Machine-learning estimates for real and hypothetical materials.

compound, space group, system, functional, result
La-Au compound La5Au3, P63/mcm, -, ML-r²SCAN, resistivity–mean free path product along the best axis 21 ×10⁻¹⁶ Ω m²
magnesium yttrium fluoride (MgY2F8), P4/mmm, -, ML-r²SCAN, estimated minimum direct band gap 7.6 eV
Cd2LiIO6, R-3, at 300 kelvin, ML-r2SCAN+U, lattice thermal conductivity κl in the c direction 1.9 W m⁻¹ K⁻¹
Zn12Al11Si, P4/mmm, -, ML-r²SCAN, mass density 5.1 g/cm³
La-Pd-Ag compound LaPd2Ag, Pmmn, -, ML-r²SCAN, minimum Drude plasma frequency over polarization directions 3.0 eV
Sn7La2Te4Se8, P4/mmm, -, ML-r2SCAN+rVV10, visible transmittance T_vis at a film thickness of 10 nm 27 %
ScS7Ti5, Imm2, -, ML-r²SCAN, minimum reflectance of the dip 25 %
GeClF, P21/m, -, ML-r2SCAN + SOC, spin-splitting energy ΔE (VB) 0.0 meV
Pd2NiP2, P4/nmm, -, ML-r²SCAN, sound velocity vT (shear mode) 2.2 km/s
molybdenum chromium niobium oxide (MoCrNbO6), P42nm, -, ML-r2SCAN+U, maximum phonon gap 27 cm-1
Ta-Y-Fe compound Ta2Y3Fe2, C2/m, -, ML-r²SCAN, magnon energy bandwidth 381 meV
La2GeRu2, P4/mbm, -, ML-r²SCAN, universal anisotropy index A^U 2.0